Output of a DFT surrogate for known or invented materials.

According to ML-r²SCAN+U, SrMgO3 (space group P63mc) has an elastic stiffness constant C13 of 62 GPa.
At the ML-r2SCAN level, Ag3(SeO4)F (space group P-43m) shows a double refraction of 0.000.
At the ML-r2SCAN level, orthorhombic WBa3O6 (space group Pbcn) shows an elastic stiffness constant C13 of 70 GPa.
According to ML-r2SCAN, tetragonal Fe2GeLi (space group P4/mmm) has an imaginary part of the interband dielectric function at 3 eV of 12.4.